Note: every value here is a machine-learned estimate of the named method's result; none was calculated or measured. Some random noise has been added.

What does estimated r²SCAN+rVV10 give for the interfacial work of separation (both surfaces relaxed, impurity retained by the one that binds it more strongly) of the Sn (100)/ZnAl2O4 (001) stack with a sheet density of 9.2e14 boron atoms per cm² between the layers (remark: this method failed a lab check: a work of adhesion's change between two substrates)? about 1.20 J/m².
The estimated r²SCAN+rVV10 number for the relaxed work of separation (cost per unit area of detaching the film, with the impurity on the more favourable face) of an overlayer of W (110) on Co-terminated CoSi (111) with 13.1 chlorine atoms per square nanometre at the buried interface (remark: this method has passed no lab check, and failed one on pairs that react) is about 0.9 J/m².
For an overlayer of AgMg (110) on W2B (101) with 3.3 atoms of carbon per square nanometre at the buried interface (remark: not checked against measurements), the interfacial work of separation (both surfaces relaxed, impurity retained by the one that binds it more strongly) expected from estimated r²SCAN is 2.3 J/m².
Estimated r²SCAN puts the separation energy per unit area (after relaxation, impurity kept on the side that minimizes the energy) for the interface between Pd (111) and Hf-terminated SrHfO3 (101) containing chlorine at 6.8 atoms per nm² (remark: not checked against measurements) at about 0.50 J/m².
Estimated work of separation (relaxed separated slabs minus the joined interface, per unit area, with the impurity on its preferred side) for the Ga (010)/Ta-terminated tungsten carbide-structured TaN (10-11) junction incorporating 3.7 hydrogen atoms per square nanometre (remark: not checked against measurements) (estimated r²SCAN): 1.8 J/m².
At the estimated r²SCAN+rVV10 level, the separation energy per unit area (after relaxation, impurity kept on the side that minimizes the energy) for an interface holding 1/2 ML of magnesium between Ni (111) and Y2SiO5 (-111) (remark: this method failed a lab check: a work of adhesion's change between two substrates) is 1.4 J/m².
Checked the estimated r²SCAN+rVV10 relaxed adhesion energy (work per area to split the interface, minimized over which surface keeps the impurity) for La2SiO5 (100) covered first with phosphorus at 1 monolayer coverage and then with Pb (111) (remark: this method failed a lab check: a work of adhesion's change between two substrates) and got 0.8 J/m².
Modelling the NiAl (110)/B-terminated ZrB2 (0001) interface after the addition of 11.5 atoms of fluorine per square nanometre (remark: this method has passed no lab check, and failed one on pairs that react) with estimated r²SCAN+rVV10, one finds that the impurity-modified work of separation is 1.4 J/m².
Within estimated r²SCAN, the relaxed separation energy per unit area for W (110) on TaN-terminated tungsten carbide-structured TaN (10-11) with 13.3 atoms of zirconium per square nanometre where the two meet (remark: not checked against measurements) comes to about 3.5 J/m².
This section concerns the Al (111)-on-Ti-terminated TiB2 (0001) interface carrying oxygen at a coverage of 0.56 ML (remark: not checked against measurements), whose interfacial work of separation in estimated r²SCAN is 1.90 J/m².
The estimated r²SCAN number for the interfacial work of separation of the Mo (110)-on-ZrN (110) interface carrying nitrogen at 3.4 atoms per nm² (remark: not checked against measurements) is 2.8 J/m².
Using estimated r²SCAN+rVV10, we find that the relaxed separation energy per unit area for Ru (0001) on tetragonal zirconia-structured HfO2 (001) with 0.42 ML of carbon where the two meet (remark: this method failed a lab check: a work of adhesion's change between two substrates) is 1.4 J/m².
As for the CuPd (110)/La2SiO5 (-101) interface with silicon at 3/4 monolayer coverage (remark: this method failed a lab check: a work of adhesion's change between two substrates), the work of adhesion (energy per area to part the interface into relaxed surfaces, leaving the impurity where the energy is lower) with estimated r²SCAN+rVV10 comes out at 0.8 J/m².
Estimated relaxed separation energy per unit area for the Sb (0001)/corundum-structured Al2O3 (0001) interface after the addition of 10.2 atoms of fluorine per square nanometre (remark: not checked against measurements) (estimated r²SCAN): about 1.28 J/m².
When Al3Sc (111) on Ta2C (0001) with sulfur at a dose of 1.0e15 cm^-2 where the two meet (remark: this method has passed no lab check, and failed one on pairs that react) is treated with estimated r²SCAN+rVV10, the relaxed work of adhesion is 1.37 J/m².
